Estimates for ideal, clean interfaces

Task: estimate the ML-predicted r2SCAN+rVV10 result for V3Sn(100) (Pm-3n) covered by Tl(0001) (P63/mmc).
Answer: W_sep 1.6 J/m²

Task: estimate the ML-predicted r2SCAN+rVV10 result for Y6WO12(01-12) (R-3) covered by Ba3P14(010) (P21/c).
Answer: W_sep 1.19 J/m²

Task: estimate the ML-predicted r2SCAN+rVV10 result for Bi2Te2S(0001) (R-3m) covered by BaSnF6(11-20) (R-3).
Answer: W_sep 0.22 J/m²

Task: estimate the ML-predicted r2SCAN+rVV10 result for Pnma Sr3SiO(010) on P-421m AgYTe2(001).
Answer: W_sep 1.29 J/m²

Q: What does ML-predicted r2SCAN+rVV10 give for Sr(111) deposited on Al-ended AlB2(0001) (remark: this method has passed no lab check, and failed one on pairs that react)?
A: The W_sep is 1.42 J/m².

Q: What does ML-predicted r2SCAN+rVV10 give for NiSi(001) (Pnma) covered by CrSb(0001) (P63/mmc)?
A: The W_sep is 2.35 J/m².

Q: What does ML-predicted r2SCAN+rVV10 give for Os(0001) deposited on MoSi2(110) (remark: this method has passed no lab check, and failed one on pairs that react)?
A: The W_sep is 4.76 J/m².

Task: estimate the ML-predicted r2SCAN+rVV10 result for NiSi2(111) (Fm-3m) covered by TiRu(111) (Pm-3m).
Answer: W_sep 4.35 J/m²

Task: estimate the ML-predicted r2SCAN+rVV10 result for CuBS2(103) (I-42d) covered by Ag(111) (Fm-3m) (remark: this method failed a lab check: work of separation).
Answer: W_sep 0.93 J/m²

Task: estimate the ML-predicted r2SCAN+rVV10 result for MnF2(100) (P42/mnm) covered by RbCl(100) (Fm-3m).
Answer: W_sep 0.32 J/m²

Q: What does ML-predicted r2SCAN+rVV10 give for Cu(111) deposited on bixbyite-structured In2O3(110) (remark: this method failed a lab check: a work of adhesion's change between two substrates)?
A: The W_sep is 1.68 J/m².

Q: What does ML-predicted r2SCAN+rVV10 give for C(111) (Fd-3m) covered by TmIn3(111) (Pm-3m) (remark: this method failed a lab check: work of separation)?
A: The W_sep is 3.95 J/m².

Q: What does ML-predicted r2SCAN+rVV10 give for ZnAl2O4(100) (Fd-3m) covered by ZrIr3(100) (Pm-3m) (remark: this method failed a lab check: work of separation)?
A: The W_sep is 3.14 J/m².

Q: What does ML-predicted r2SCAN+rVV10 give for Ag2BaS2(0001) (P-3m1) covered by PbI2(0001) (P63mc)?
A: The W_sep is 0.37 J/m².

Task: estimate the ML-predicted r2SCAN+rVV10 result for Sb2Se3(101) (Pnma) covered by AlInAs2(001) (P-4m2) [zincblende (100)].
Answer: W_sep 0.53 J/m²

Q: What does ML-predicted r2SCAN+rVV10 give for Fm-3m YSb(100) on P21/c As2S3(010) (remark: this method failed a lab check: work of separation)?
A: The W_sep is 0.52 J/m².

Task: estimate the ML-predicted r2SCAN+rVV10 result for Nb(110) deposited on Si2N2O(010) (remark: this method failed its lab check).
Answer: W_sep 2.79 J/m²

Task: estimate the ML-predicted r2SCAN+rVV10 result for Pm-3m ZrIr3(110) on Fd-3m Si(110) (remark: this method failed a lab check: work of separation).
Answer: W_sep 5.29 J/m²

Q: What does ML-predicted r2SCAN+rVV10 give for Pm-3m YAg(111) on Fm-3m KCl(100) (remark: this method failed a lab check: work of separation)?
A: The W_sep is 0.58 J/m².

Task: estimate the ML-predicted r2SCAN+rVV10 result for Ca3SiO(110) (Pnma) covered by Si(111) (Fd-3m).
Answer: W_sep 2.06 J/m²

Task: estimate the ML-predicted r2SCAN+rVV10 result for Sr3GeO(010) (Pnma) covered by PtS(101) (P42/mmc).
Answer: W_sep 1.87 J/m²

Q: What does ML-predicted r2SCAN+rVV10 give for I41/amd YSi2(001) on Pm-3m LaAlO3(100) (remark: this method failed a lab check: work of separation)?
A: The W_sep is 1.55 J/m².

Q: What does ML-predicted r2SCAN+rVV10 give for Ta2C(01-11) (P-3m1) covered by Pt2Si(112) (I4/mmm)?
A: The W_sep is 3.37 J/m².

Task: estimate the ML-predicted r2SCAN+rVV10 result for NaMgAs(001) (P4/nmm) covered by AgTaF6(001) (P42/mcm).
Answer: W_sep 1.17 J/m²

Task: estimate the ML-predicted r2SCAN+rVV10 result for Imma Ca3GeO(121) on P42/mnm SnO2(110).
Answer: W_sep 1.96 J/m²

Task: estimate the ML-predicted r2SCAN+rVV10 result for Tl(0001) (P63/mmc) covered by AuSn(0001) (P63/mmc).
Answer: W_sep 1.62 J/m²

Task: estimate the ML-predicted r2SCAN+rVV10 result for P213 RhSi(100) on Im-3m Ta(100).
Answer: W_sep 4.38 J/m²

Task: estimate the ML-predicted r2SCAN+rVV10 result for Ni3Si(110) (Pm-3m) covered by YSe(100) (Fm-3m).
Answer: W_sep 2.48 J/m²

Q: What does ML-predicted r2SCAN+rVV10 give for BeTe(100) (F-43m) covered by Ti3AlN(100) (Pm-3m) (remark: this method failed a lab check: work of separation)?
A: The W_sep is 2 J/m².

Q: What does ML-predicted r2SCAN+rVV10 give for Ni3N(10-11) (P6322) covered by FeAl3Si2(100) (Pbcn)?
A: The W_sep is 4.45 J/m².

Q: What does ML-predicted r2SCAN+rVV10 give for ZnGeAs2(100) (I-42d) covered by SrHfO3(010) (Pnma)?
A: The W_sep is 1.24 J/m².

Q: What does ML-predicted r2SCAN+rVV10 give for VB(010) (Cmcm) covered by FeAl3Si2(001) (Pbcn)?
A: The W_sep is 4.68 J/m².